ML estimates for possibly hypothetical materials (not first-principles results).

1. Na$_2$Si$_2$S$_5$ (001) (space group P2$_1$/c), from the bulk band edges: ML-HSE06 valence band maximum below the vacuum level 6.28 eV
2. Li2Cr2O7 (space group Fdd2), (100) surface, from the bulk band edges: ML-r2SCAN valence band maximum below the vacuum level 8.38 eV
3. V4InCoO12 (space group Fddd), (010) surface, from the bulk band edges: ML-r2SCAN+U valence band maximum below the vacuum level 7.04 eV
4. KPaP2 (space group R-3m), (10-11) surface, from the bulk band edges: ML-r2SCAN+rVV10 valence band maximum below the vacuum level 3.95 eV